# Machine-learning estimates

Q: What does ML-r2SCAN meta-GGA give for a (100)-oriented surface of Na2CaAl2O2N2 [P42/m]?
A: The ionization potential is 2.31 eV.

Task: estimate the ML-r2SCAN+rVV10 result for a (113)-oriented surface of AlCuTe3SeS2 [Fdd2].
Answer: ionization potential 5.13 eV

Q: What does ML-r2SCAN+rVV10 give for the (10-14) surface of CsScSe2 [R-3m]?
A: The ionization potential is 4.31 eV.

Task: estimate the ML-r2SCAN+rVV10 result for a (110)-oriented surface of BaHfOS2 [P4/mmm].
Answer: ionization potential 6.02 eV

Task: estimate the ML-r2SCAN meta-GGA result for the (10-12) surface of WS2 [P-62c].
Answer: ionization potential 5.31 eV

Task: estimate the ML-r2SCAN+rVV10 result for a (100)-oriented surface of RuBiTe [P21/c].
Answer: ionization potential 4.71 eV

Task: estimate the ML-r2SCAN meta-GGA result for a (102)-oriented surface of Ba2HgTe3 [Pnma].
Answer: ionization potential 4.38 eV

Q: What does ML-r2SCAN meta-GGA give for the (103) surface of KNaGdTaO5 [P4/nmm]?
A: The ionization potential is 4.62 eV.